B-C glass (48 at.% C, balance B, mass density 2.952 g cm⁻³) by ML-r²SCAN+rVV10 (remark: a learned potential made the glass) => Young modulus 555 GPa
Co-P-Mo-C glass (11 at.% P, 10 at.% Mo and 8 at.% C, balance Co) by ML-DFT (r2SCAN) (remark: a learned potential made the glass; the modulus is about 15% above a fully relaxed glass's) => Young modulus 166 GPa